# A fitted model's guesses (not simulated directly)

| Formula | Space group | System | Functional | Remark | Result |
|---|---|---|---|---|---|
| Bi7Nb3Te18 | P1 | tellurium self-interstitial (Te_i), growth conditions most conducive to defect formation | ML-r²SCAN with HSE06 band edges | further charges may be stable | formation energy ΔEf with the Fermi level at the center of the bandgap 1.20 eV |
| InSiS3 | C2/m | Mg on S's site, in the growth that favours it most | ML-r²SCAN+rVV10 with HSE06 band edges | further charges may be stable | formation energy ΔEf with the Fermi level at the center of the bandgap 2.10 eV |
| NaLiZnCl4 | Pnma | chlorine self-interstitial (Cl_i), growth conditions most conducive to defect formation | ML-r²SCAN with HSE06 band edges | further charges may be stable | formation energy ΔEf with the Fermi level at the center of the bandgap 1.40 eV |
| gamma-TaON | - | hydrogen in an interstitial position (H_i), growth conditions most conducive to defect formation | ML-r²SCAN with HSE06 band edges | further charges may be stable | formation energy ΔEf with the Fermi level at the center of the bandgap 0.13 eV |
| Ba5Na2GaAsO9 | P63/mmc | O on As's site, in the growth that favours it most | ML-r²SCAN with HSE06 band edges | further charges may be stable | formation energy ΔEf with the Fermi level at the center of the bandgap 2.91 eV |
| S | P3121 | S vacancy, in the growth that favours it most | ML-r²SCAN+rVV10 with HSE06 band edges | further charges may be stable | formation energy ΔEf with the Fermi level at the center of the bandgap 0.83 eV |
| SrCuSeF | P4/nmm | Se on F's site, in the growth that favours it most | ML-r²SCAN with HSE06 band edges | further charges may be stable | formation energy ΔEf with the Fermi level at the center of the bandgap 2.67 eV |
| KLaTe2 | R-3m | substitutional iodine on the tellurium site (ITe), growth conditions most conducive to defect formation | ML-r²SCAN+rVV10 with HSE06 band edges | further charges may be stable | formation energy ΔEf with the Fermi level at the center of the bandgap -0.30 eV |
| YRhO3 | Pnma | substitutional zirconium on the yttrium site (ZrY) | an ML model of the study of a defect (r²SCAN, against HSE06's band edges, with one trapped carrier's self-interaction removed) | further charges may be stable | defect formation enthalpy at mid-gap EF under the growth conditions most favourable to the defect 0.89 eV |
| PtS | P4_2/m | fluorine in an interstitial position (F_i) | an ML model of the study of a defect (r²SCAN, against HSE06's band edges) | further charges may be stable | defect formation enthalpy at mid-gap EF under the growth conditions most favourable to the defect 1.74 eV |
| Tm2CdS4 | Pnma | antisite thulium on the cadmium sublattice (TmCd), growth conditions most conducive to defect formation | ML-r²SCAN with HSE06 band edges | further charges may be stable | formation energy ΔEf with the Fermi level at the center of the bandgap 0.50 eV |
| Mg2GaSbN4 | Pmn2_1 | substitutional boron on the gallium site (BGa) | an ML model of the study of a defect (r²SCAN, against HSE06's band edges) | further charges may be stable | defect formation enthalpy at mid-gap EF under the growth conditions most favourable to the defect 1.68 eV |
| WSe2 | P63/mmc | Rh on W's site | an ML model of the study of a defect (r²SCAN+rVV10, against HSE06's band edges) | further charges may be stable | defect formation enthalpy at mid-gap EF under the growth conditions most favourable to the defect 2.50 eV |
| Na2CN2 | I4/mmm | vacancy on the nitrogen sublattice (VN), growth conditions most conducive to defect formation | ML-r²SCAN with HSE06 band edges | further charges may be stable | formation energy ΔEf with the Fermi level at the center of the bandgap 0.47 eV |
| spinel ZnSc2S4 | - | antisite scandium on the zinc sublattice (ScZn), growth conditions most conducive to defect formation | ML-r²SCAN with HSE06 band edges | further charges may be stable | formation energy ΔEf with the Fermi level at the center of the bandgap -0.31 eV |
| InHfSbS5 | P2_1/m | iridium in an interstitial position (Ir_i) | an ML model of the study of a defect (r²SCAN+rVV10, against HSE06's band edges) | further charges may be stable | defect formation enthalpy at mid-gap EF under the growth conditions most favourable to the defect 1.78 eV |
| RaMg(CO3)2 | R-3c | antisite radium on the magnesium sublattice (RaMg), growth conditions most conducive to defect formation | ML-r²SCAN with HSE06 band edges | further charges may be stable | formation energy ΔEf with the Fermi level at the center of the bandgap 2.56 eV |
| PtS2 | P-3m1 | substitutional nitrogen on the sulfur site (NS), growth conditions most conducive to defect formation | ML-r²SCAN+rVV10 with HSE06 band edges | further charges may be stable | formation energy ΔEf with the Fermi level at the center of the bandgap 3.81 eV |
| CuAlGeS4 | I-4 | substitutional oxygen on the sulfur site (OS), growth conditions most conducive to defect formation | ML-r²SCAN with HSE06 band edges | further charges may be stable | formation energy ΔEf with the Fermi level at the center of the bandgap 1.32 eV |
| BaCa3Ti4O12 | I4mm | Pt on Ti's site | an ML model of the study of a defect (r²SCAN, against HSE06's band edges) | further charges may be stable | defect formation enthalpy at mid-gap EF under the growth conditions most favourable to the defect 0.33 eV |
| MoSeS | R3m | hydrogen in an interstitial position (H_i), growth conditions most conducive to defect formation | ML-r²SCAN+rVV10 with HSE06 band edges | further charges may be stable | formation energy ΔEf with the Fermi level at the center of the bandgap 1.86 eV |
| HfOS | P2_13 | sulfur self-interstitial (S_i), growth conditions most conducive to defect formation | ML-r²SCAN with HSE06 band edges | further charges may be stable | formation energy ΔEf with the Fermi level at the center of the bandgap 3.78 eV |
| InN | F-43m | interstitial H, in the growth that favours it most | ML-r²SCAN with HSE06 band edges | further charges may be stable | formation energy ΔEf with the Fermi level at the center of the bandgap 0.12 eV |
| Ba2CaWO6 | Fm-3m | substitutional sodium on the calcium site (NaCa), growth conditions most conducive to defect formation | ML-r²SCAN with HSE06 band edges | further charges may be stable | formation energy ΔEf with the Fermi level at the center of the bandgap -0.40 eV |